Zr3Co4Te3As3 (space group No. 143); ML-r2SCAN meta-GGA; plasma frequency ω_p 1.3 eV
Ca4BiPN (space group No. 63); ML-r²SCAN+rVV10; plasma frequency ω_p 2.3 eV
CaLaY2As4 (space group No. 10); ML-r²SCAN+rVV10; plasma frequency ω_p 2.8 eV
BaAg (space group No. 62); ML-r2SCAN meta-GGA; plasma frequency ω_p 2.5 eV
BaCa2Ag3 (space group No. 123); ML-r2SCAN meta-GGA; plasma frequency ω_p 4.7 eV
ordered Ba0.5Sr0.5Pt2 (space group No. 216); ML-r2SCAN meta-GGA; plasma frequency ω_p 4.0 eV
Mn4Ag2RuAu4 (space group C2/m); ML-r2SCAN meta-GGA; plasma frequency ω_p 3.4 eV
Sr2Pd4ZnGa3 (space group No. 119); ML-r2SCAN meta-GGA; plasma frequency ω_p 4.9 eV
TiRe2O6 (space group No. 162); ML-r2SCAN meta-GGA; plasma frequency ω_p 1.3 eV
La3ZnAu2 (space group Cmmm); ML-r2SCAN meta-GGA; plasma frequency ω_p 4.1 eV
Fe3Sn4Ru9C4 (space group No. 69); ML-r2SCAN meta-GGA; plasma frequency ω_p 2.1 eV
CaCu14Ni5SnPd5 (space group No. 8); ML-r2SCAN meta-GGA; plasma frequency ω_p 3.8 eV